IrPRuZn (F4̄3m) | ML-r2SCAN | estimated band gap Eg 0.00 eV
Ag₃Cl₈Eu (P4/mmm) | ML-r2SCAN+rVV10 | estimated band gap Eg 0.00 eV